## 1L GaTe contacted by Y(10-10)
ML-r2SCAN+rVV10 results
unrelaxed work of separation: 4.48 J/m²

## 1L WSe2 contacted by VTe2
ML-r2SCAN+rVV10 results
unrelaxed work of separation: 0.29 J/m²

## 1L WSi2N4 contacted by Sc(0001)
ML-r2SCAN+rVV10 results
unrelaxed work of separation: 0.76 J/m²

## 1L SnO contacted by Os(10-10)
ML-r2SCAN+rVV10 results
unrelaxed work of separation: 2.38 J/m²

## 1L Bi2Se3 contacted by Pd(110)
ML-r2SCAN+rVV10 results
unrelaxed work of separation: 2.29 J/m²

## 1L BiOBr contacted by HfSiS
ML-r2SCAN+rVV10 results
unrelaxed work of separation: 0.23 J/m²

## 1L SnSe contacted by CoSi2(111)
ML-r2SCAN+rVV10 results
unrelaxed work of separation: 0.94 J/m²

## monolayer MoSi2N4 on Pt(111)
ML-r2SCAN+rVV10 results
unrelaxed work of separation: 0.55 J/m²

## monolayer SnSe on Nb2CS2
ML-r2SCAN+rVV10 results
unrelaxed work of separation: 0.43 J/m²

## 1L MoSe2 contacted by TiTe2
ML-r2SCAN+rVV10 results
unrelaxed work of separation: 0.28 J/m²

## 1L PbI2 contacted by Co(10-10)
ML-r2SCAN+rVV10 results
unrelaxed work of separation: 0.58 J/m²

## 1L MoSSe (S side down) contacted by Tl(0001)
ML-r2SCAN+rVV10 results
unrelaxed work of separation: 0.53 J/m²

## 1L GaSe contacted by Co(0001)
ML-r2SCAN+rVV10 results
unrelaxed work of separation: 0.81 J/m²

## monolayer HfSe2 on Pt3Sn(111)
ML-r2SCAN+rVV10 results
unrelaxed work of separation: 0.82 J/m²

## 1L GaTe contacted by TiC(100)
ML-r2SCAN+rVV10 results
unrelaxed work of separation: 0.36 J/m²

## 1L InSe contacted by NiSi2(111)
ML-r2SCAN+rVV10 results
unrelaxed work of separation: 0.30 J/m²